Calculated results with some random noise added

1. hexagonal La2O3 (space group P-3m1), Ge on La's site next to interstitial O: approximate HSE06 hybrid DFT transition level ε(2+/3+) measured down from the CBM 4.61 eV
2. ferroelectric orthorhombic hafnium oxide, Ta atom occupying a Hf lattice site adjacent to a Zr atom occupying a Hf lattice site (Ta<sub>Hf</sub>–Zr<sub>Hf</sub>): approximate HSE06 hybrid DFT (remark: some electrons of Ta_Hf–Zr_Hf(-4) may be the host's own; some electrons of Ta_Hf–Zr_Hf(-5) may be the host's own; Ta_Hf–Zr_Hf(-5) may not be converged) transition level ε(5-/4-) measured down from the CBM 0.13 eV
3. β-silicon nitride, Mg atom occupying a Si lattice site adjacent to a Ti atom occupying a Si lattice site (Mg<sub>Si</sub>–Ti<sub>Si</sub>): approximate HSE06 hybrid DFT (remark: some electrons of Mg_Si–Ti_Si(-3) may be the host's own) transition level ε(3-/2-) measured down from the CBM 1.32 eV
4. HZO (HfZrO<sub>4</sub>) (space group Pc, monoclinic), Sc atom occupying a Hf lattice site adjacent to a Si atom occupying a Hf lattice site (Sc<sub>Hf</sub>–Si<sub>Hf</sub>), alloy in an ordered configuration: approximate HSE06 hybrid DFT (remark: the host may rearrange around Sc_Hf–Si_Hf(+1)) donor ionization energy (0/+) 5.14 eV
5. alpha-alumina, Zn atom occupying an Al lattice site adjacent to Cu in an interstitial position (Zn<sub>Al</sub>–Cu<sub>i</sub>): approximate HSE06 hybrid DFT (remark: the host may rearrange around Zn_Al–Cu_i(-2); Zn_Al–Cu_i can rearrange into a lower defect) transition level ε(2-/0) measured down from the CBM 1.1 eV